Estimates, from a fitted model

# ML-estimated melting point T_m [K]; ML-estimated tensile modulus [GPa]; ML-estimated rigidity modulus [gigapascals]
Al8Cu3, 960 132 49.7
K2Ba6Tl6CuO17, 1400 83 32.3
LuCoGe2, 1500 125 45.7
Sc0.95Nb0.05Ag2, 1400 107 39.6
PrSbO4, 2000 159 62
Ba2Ru7, 1500 99 35.9
Ti4Sn2O9 [Pbam], 1500 145 56
Fe2S0.01Se2.99, 1000 46.6 18.3
Ho26Al9Ru8, 1300 88 33.6
KGe2 [Pnma], 900 32.6 13.4
La5In3, 1400 58 21.9
NaH3F4, 330 21.2 8.4
V6As, 1900 236 89
CeMnTeCl3, 1100 40.6 15.8
YLi2 [I4/mmm], 700 20.2 8.3
Sr2InPb2F15, 930 50 19.8